Rough figures, taken from calculations and perturbed at random

approximate r²SCAN gives Ag diffusing interstitially in monoclinic HfO₂ [No. 14] (singly positive) an energy barrier for three-dimensional migration of 2.28 eV.
approximate HSE gives C_N-Mg_Ga in hexagonal GaN an Eb (C_N× + Mg_Ga′ → (C_N-Mg_Ga)′, energy released on pairing) of -0.34 eV.
approximate HSE gives Be_Ga-F_O in β-Ga₂O₃ an Eb (Be_Ga× + F_O• → (Be_Ga-F_O)•, energy released on pairing) of 0.19 eV.
approximate HSE gives Ge on Al's site next to a vacancy of O in α-Al2O3 [R-3c] (remark: Ge_Al–v_O can rearrange into a lower defect) an Eb (Ge_Al• + Va_O•• → (Ge_Al-Va_O)•••, energy released on pairing) of -0.69 eV.